Approximate values from a learned model for possibly hypothetical materials

[ML-DFT-r2SCAN] RbAg4Sr3Bi4Hf4O24 (P-43m), neutral O vacancy, O-rich chemical potentials: ΔEf = 0.61 eV
[ML-DFT-r2SCAN] TeSO4 (Cc), neutral S vacancy, S-rich chemical potentials: ΔEf = 3.21 eV